## BiLaMg (space group No. 129)
ML-r2SCAN+rVV10 results
hydrostatic bulk modulus: 48 GPa

## FeLaInO4 (space group No. 107)
ML-r2SCAN+U results
hydrostatic bulk modulus: 153 GPa

## TiZr2O6 (space group No. 19)
ML-DFT-r2SCAN results
hydrostatic bulk modulus: 198 GPa

## Ce3Zr3Ga2 (space group P4/mmm)
ML-DFT-r2SCAN results
hydrostatic bulk modulus: 61 GPa

## RhAgCaF6 (space group No. 149)
ML-DFT-r2SCAN results
hydrostatic bulk modulus: 48 GPa

## AlP2O6NH3F (space group P3)
ML-DFT-r2SCAN results
hydrostatic bulk modulus: 42 GPa

## WY2 (space group No. 227)
ML-DFT-r2SCAN results
hydrostatic bulk modulus: 77 GPa

## Au13Cu6Ga10Zr4 (space group No. 47)
ML-DFT-r2SCAN results
hydrostatic bulk modulus: 134 GPa

## Co4PrB4 (space group No. 137)
ML-DFT-r2SCAN results
hydrostatic bulk modulus: 216 GPa

## In2Nb5Ti2GeC4 (space group No. 160)
ML-DFT-r2SCAN results
hydrostatic bulk modulus: 172 GPa

## BiS5 (space group Cmcm)
ML-r2SCAN+rVV10 results
hydrostatic bulk modulus: 21 GPa

## Sc3Mn (space group Cmcm)
ML-DFT-r2SCAN results
hydrostatic bulk modulus: 53 GPa